Estimates for ideal, clean interfaces

Compound; Theory; Remark; Result
LiGa(100) (Fd-3m)/Cs(110) (Im-3m) stack; surrogate r²SCAN+rVV10; -; work of separation (WoS) 0.6 J/m²
CuAu(101)–MoSi2(001) interface; surrogate r²SCAN+rVV10; this method has passed no lab check, and failed one on pairs that react; interfacial cleavage energy 2.8 J/m²
Pm-3m CuAu3(100) on Fm-3m Cu(110); surrogate r²SCAN+rVV10; -; work of separation (WoS) 3.2 J/m²
Nb3B2(100) (P4/mbm)/Y2SiO5(10-1) (C2/c) stack; surrogate r²SCAN+rVV10; this method failed a lab check: work of separation; work of separation (WoS) 1.9 J/m²
Zr3Te(110) (I-4)/Mg2GeO4(110) (Fd-3m) stack; surrogate r²SCAN+rVV10; this method failed a lab check: work of separation; work of separation (WoS) 3.1 J/m²
MoO2(100) (P4_2/mnm)/Cr5B3(101) (I4/mcm) stack; surrogate r²SCAN+rVV10; -; work of separation (WoS) 3.2 J/m²
Rh(001)–Ta2O5(111) interface; surrogate r²SCAN+rVV10; this method failed a lab check: a work of adhesion's change between two substrates; interfacial cleavage energy 1.4 J/m²
4H SiC(11-20) on P4/mbm RbAlF4(001); surrogate r²SCAN+rVV10; -; work of separation (WoS) 0.2 J/m²
P6/mmm YB2(10-11) on R-3c Al2O3(01-12); surrogate r²SCAN+rVV10; this method failed a lab check: work of separation; work of separation (WoS) 1.8 J/m²
TaN(100) (Fm-3m)/GaN(100) (F-43m) stack; surrogate r²SCAN+rVV10; this method failed a lab check: work of separation; work of separation (WoS) 4.5 J/m²
Nb2Se3(10-1) (P2_1/m)/LaPt2(110) (Fd-3m) stack; surrogate r²SCAN+rVV10; -; work of separation (WoS) 1.4 J/m²
ScRh3(100) (Pm-3m)/TiGa3(001) (I4/mmm) stack; surrogate r²SCAN+rVV10; -; work of separation (WoS) 5.7 J/m²
P63/mmc Ti2AlN(0001) on P63/mmc Pt2B(10-10); surrogate r²SCAN+rVV10; -; work of separation (WoS) 5.6 J/m²
Ni(111) (Fm-3m)/TiGe2(111) (Fddd) stack; surrogate r²SCAN+rVV10; -; work of separation (WoS) 3 J/m²
P6/mmm NdGa2(0001) on P63/mmc Tb(10-10); surrogate r²SCAN+rVV10; -; work of separation (WoS) 2.8 J/m²
MoO2(001) (P4_2/mnm)/VP(10-10) (P6_3/mmc) stack; surrogate r²SCAN+rVV10; -; work of separation (WoS) 1.2 J/m²